Estimated by a model fitted to DFT

wurtzite GaN [P63mc], interstitial F next to interstitial Ni by surrogate HSE06 (remark: shallow levels aren't counted) -> (0/−1) defect level below the bottom of the conduction band 0.84 eV